Estimated by a model fitted to DFT

| compound | method | remark | work of separation [J/m²] |
|---|---|---|---|
| cubic Fe₄N (111) on a fcc Au (111) substrate | estimated r2SCAN+rVV10 | - | 3.34 |
| Immm Li2PdO2(001) on P21/m TiS3(101) | estimated r2SCAN+rVV10 | - | 0.41 |
| Fd-3m HfMo2(100) on Fm-3m PbF2(111) | estimated r2SCAN+rVV10 | this method failed a lab check: work of separation | 1.96 |
| Pm-3m TmAu(100) on I41md NbP(001) | estimated r2SCAN+rVV10 | - | 3.4 |
| R-3m Bi(0001) on C2/m Ga4GeO8(20-1) | estimated r2SCAN+rVV10 | this method failed a lab check: work of separation | 0.43 |
| fcc Cu (110) on an AlB2-type ThNi₂ (0001) substrate | estimated r2SCAN+rVV10 | - | 3.76 |
| bcc Nb (110) on a tetragonal ZrAl₃ (101) substrate | estimated r2SCAN+rVV10 | - | 3.6 |
| Pnma SrSnO3(010) on Pm-3m PbTiO3(110) | estimated r2SCAN+rVV10 | - | 1.57 |
| cubic LaNi₂ (111) on a trigonal Co₂AlSi₂ (112̄0) substrate | estimated r2SCAN+rVV10 | - | 2.42 |
| P21/m TaSe3(10-2) on Fd-3m C(110) | estimated r2SCAN+rVV10 | this method failed a lab check: work of separation | 1.2 |
| L12 NbIr₃ (100) on an orthorhombic AlInN₂ (100) [wurtzite (11-20)] substrate | estimated r2SCAN+rVV10 | this method failed a lab check: work of separation | 4.34 |
| orthorhombic Ru₅Si₃ (100) on a bcc Mo (110) substrate | estimated r2SCAN+rVV10 | - | 5.3 |